All values below are estimates from a machine-learned model of what the named method would give, not calculations or measurements. Some random noise has been added.

Based on estimated r2SCAN+rVV10, the relaxed work of separation (impurity left on the energetically preferred surface) for CuPd(110) bonded to WO3(010) (monoclinic tungsten trioxide structure) with 7.2 atoms/nm² of N in between (remark: this method failed a lab check: a work of adhesion's change between two substrates) is estimated at 0.4 J/m².
The estimated r2SCAN prediction for the interface segregation energy (lowest-energy interface site minus semiconductor bulk site) of one Mo atom in an interstitial position at the buried interface of Ta2Co (relaxed from COD 1524529)-covered Si(111) (remark: an idealized interface) is -2.6 eV.
The value we adopt for the estimated HSE06 neutral-pair binding energy (positive when the pair is more stable than its separate neutral parts) of Sn on the Si sublattice with the Au interstitial as its nearest neighbour in Si2N2O (Cmc21) is about 0.7 eV.
Here the solute segregation energy (energy with the dopant at its preferred interface site less that with it in the semiconductor) for the vanadium interstitial located at the Si(001)/Re2P (relaxed from COD 9009204) boundary (remark: an idealized interface) is given by estimated r2SCAN as -2.0 eV.
Turning to an interstitial Sc atom at the interface that SiGe3(001) forms with amorphous Dy0.6Hf0.4O1.7 (remark: an idealized interface; a learned potential made the glass), the estimated r2SCAN interfacial dopant segregation energy amounts to about -6.1 eV.
The short answer is that the estimated r2SCAN best-site segregation energy (interface minus semiconductor interior) for Bi on the Si sublattice sitting between the amorphous Al0.6Ti0.4O1.7 film and the Si(001) surface (remark: an idealized interface; a learned potential made the glass) is -0.65 eV.
According to estimated r2SCAN+rVV10, the impurity-modified work of separation for a film of Pt(111) on SrF2(110) (fluorite structure) with O at 5.7 atoms per nm² at the interface (remark: this method failed a lab check: a work of adhesion's change between two substrates) equals about 0.38 J/m2.
The estimated HSE06 data give the neutral-pair binding energy for the nearest-neighbour configuration of B at a site normally held by Sn and a single Cr atom replacing Sn in litharge-type SnO as -0.69 eV.
The estimated HSE06 prediction for the pair binding energy (energy of the isolated neutral defects minus that of the neutral pair) of a single Se atom replacing O and Co at a site normally held by In on neighbouring sites in crystalline InGaZnO4, with Ga and Zn ordered in rows is 1.0 eV.
In this work, the pair stabilization energy (energy saved by combining two neutral defects into a neutral complex) for the 1NN complex of C at an interstitial site with an interstitial Hf atom in MgO at the estimated HSE06 level is 6.6 eV.
